# Estimates from a network trained on simulations for real and hypothetical materials

K2NaCaBr5 in #36 by ML-r²SCAN+rVV10 => pressure coefficient of the band gap dE_g/dP 90 meV/GPa
Sr6CaHf(BO3)6 in #148, Ge at the B position (Ge_{B}), at the defect's most favorable μ limit by ML-r²SCAN with HSE06 band edges (remark: further charges may be stable) => defect formation energy at the valence band maximum (q = 0) 2.16 eV